Properties predicted by machine learning for known or invented materials (not first-principles results):

Crystal  Space group  Case  Functional  Remark  Result
Cs4Nb3O6  P-1  -  ML-r2SCAN+U  -  formation energy -2.11 eV per atom
YBr2  P-3m1  (0001) surface  ML-r2SCAN+rVV10  -  surface energy σ 0.11 J/m2
BiLi$_2$TeY  No. 166  (01$\bar{1}$2) face, from the bulk band edges  ML-r2SCAN+rVV10  -  IP 3.89 eV
FO$_5$SSrV  No. 61  -  ML-hybrid DFT (HSE06)  -  predicted band gap 3.50 eV
AgGdPbSe$_3$  No. 63  -  ML-r2SCAN+rVV10  -  predicted band gap 1.59 eV
Fe$_3$Pt/BAs(110) metal-semiconductor junction  -  -  ML-r2SCAN with HSE06 band edges  this method failed a lab check  electron barrier height 1.36 eV
amorphous Nb56Al39Ti5 oxide  -  -  ML-r2SCAN with HSE06's shift  a learned potential made the glass; this method failed a lab check  predicted Tauc band gap 4.29 eV
B$_2$FeHf$_3$O$_{18}$Sb$_3$  No. 2  -  ML-hybrid DFT (HSE06)  -  optical dielectric constant 4.08
hexagonal V$_2$AlC(0001)/orthorhombic Bi$_2$GeO$_5$(110) stack  -  -  ML-r2SCAN+rVV10 with HSE06 band edges  this method failed a lab check  electron barrier height 0.66 eV
MnCd2CoGe2O8  P2/c  -  ML-r2SCAN+U, with HSE06's ε∞  -  static k value 10.9
TaSe$_2$/1L ZrS$_3$ junction  -  -  ML-r2SCAN+rVV10 with HSE06 band edges  this method failed a lab check  electron barrier height 0.93 eV
As$_2$CaGe$_2$In$_2$  No. 164  -  ML-r2SCAN+rVV10  -  predicted band gap 0.00 eV
cation-ordered rock-salt Li$_3$NbO$_4$(100) covered by 3C-Ag(111)  -  -  ML-r2SCAN+rVV10  this method failed a lab check  work of separation W$_{sep}$ 0.60 J/m2
Ba$_2$Ca$_2$Sn$_{15}$  No. 166  -  ML-DFT (r2SCAN)  -  formation energy -0.32 eV per atom
AuAs3Te4  I4/mmm  -  ML-r2SCAN+rVV10  -  unscreened plasma frequency 8.49 eV
CoH$_{12}$O$_6$Si$_{16}$  No. 4  -  ML-r2SCAN+rVV10  -  conduction-band effective mass 4.3 mₑ